Machine-learning estimates, not calculations

formula & functional & remark & separation work [J/m²] \\
\hline
Ca(110) [Fm-3m]/Cs2HgO2(101) [I4/mmm] junction & ML-predicted r²SCAN+rVV10 & this method failed a lab check: work of separation & 0.77 \\
HoS(100) [Fm-3m]/Pd4Se(100) [P-42_1c] junction & ML-predicted r²SCAN+rVV10 & - & 2.65 \\
Fm-3m NdSb(100) on Pmmn CuTe(001) & ML-predicted r²SCAN+rVV10 & - & 0.59 \\
YSi2(101) [I4_1/amd]/YAg(110) [Pm-3m] junction & ML-predicted r²SCAN+rVV10 & - & 2.34 \\